Estimates, from a fitted model

Y2Zn9Si3N12 has an ML-estimated static dielectric constant of 12.5.
LuO6SnTa [Pnma, no. 62] has an ML-estimated static dielectric constant of 17.2.
SrSi2PbO6 has an ML-estimated static dielectric constant of 8.2.
CaSiP2O8 [C2/c] has an ML-estimated static dielectric constant of 9.0.
Ba2Ho0.97Tb0.03NbCe0.018O6.036 has an ML-estimated static dielectric constant of 38.8.
zirconium rubidium niobium oxide (ZrRb2Nb6O18) has an ML-estimated static dielectric constant of 61.